Learned estimates of DFT results for possibly hypothetical materials:

Formula; Theory; Remark; ρ [g cm⁻³]
a-(SiO2)0.7(ZrO2)0.3; ML-r2SCAN+rVV10; a learned potential made the glass; 3.04
amorphous Sn79In11Mo10 oxide; ML-r2SCAN+rVV10; a learned potential made the glass; 6.51
a-(SiO2)0.96(GeO2)0.04; ML-r2SCAN+rVV10; a learned potential made the glass; 2.27
a-(SnO2)0.869(ZrO2)0.084(In2O3)0.047; ML-r2SCAN+rVV10; a learned potential made the glass; 6.50
Zr65Si20B15 amorphous alloy; ML-DFT-r2SCAN; a learned potential made the glass; 5.87
a-Mg16As30Te54; ML-r2SCAN+rVV10; a learned potential made the glass; 5.08
amorphous Al44Hf31Si13Zr12 oxide; ML-r2SCAN+rVV10; a learned potential made the glass; 5.59
a-Si0.54Al0.46O0.725N0.697; ML-r2SCAN+rVV10; a learned potential made the glass; 2.96